Within ML-DFT (r2SCAN), triclinic S4At2O15 (space group P1, no. 1) is found to have a static dielectric constant of 11.2.